Here, CuLi4Sr2(BrO2)2 has an ML-estimated highest optical phonon frequency of 730 cm⁻¹.

Here, cubic S4 Y2 Zn1 (space group No. 220) has an ML-estimated bandgap of 2.82 electronvolts.

Here, orthorhombic Ag2 Ta2 (No. 71) has an ML-estimated highest optical phonon frequency of 184 cm⁻¹.

Here, Br19 K6 Li1 Te3 has an ML-estimated C_12 of 10.1 GPa.

Here, CuC₀.₉₉S₀.₉₈N₀.₉₉I₀.₀₂ has an ML-estimated bandgap of 3.85 electronvolts.

Here, Dy2 Ge4 O12 Zn1 has an ML-estimated formation enthalpy of -2.61 eV/at..

Here, Cs3Br9Au2 has an ML-estimated work function of 4.8 eV.

Here, Ge1 P1 Pd1 has an ML-estimated bandgap of 0.78 electronvolts.

Here, Ba1 Mo1 S4 has an ML-estimated bulk modulus B of 39.9 GPa.

Here, trigonal Sn₀.₈₃V₀.₀₆₂Ti₀.₀₉₃S₂ (space group No. 164) has an ML-estimated bandgap of 1.60 electronvolts.

Here, monoclinic Al1 F1 O4 Y2 (space group No. 14) has an ML-estimated atomic volume Ω of 12.9 Å³.

Here, BaTi0.5Hf0.5O3 has an ML-estimated low-frequency dielectric constant of 53.

Here, La1 Nb1 O7 Y2 has an ML-estimated Poisson's ratio of 0.25.

Here, Ne₀.₀₈As₀.₉₂ has an ML-estimated Debye temperature of 237 K.

Here, Br4 Li1 Ru1 has an ML-estimated thermal conductivity κ of 1.6 W/(m K).

Here, B2 Mg1 S4 has an ML-estimated bandgap of 3.51 electronvolts.